Machine-learning estimates, not calculations

Compound & Theory & Remark & Interface separation energy [J/m2] \\
\hline
R-3m Bi4Se3(0001) on R-3c Ga2O3(01-12) & ML-estimated r²SCAN+rVV10 & this method failed a lab check: work of separation & 0.5 \\
tetragonal WSi2(001)/tetragonal Hf3Ge2(100) junction & ML-estimated r²SCAN+rVV10 & - & 3.7 \\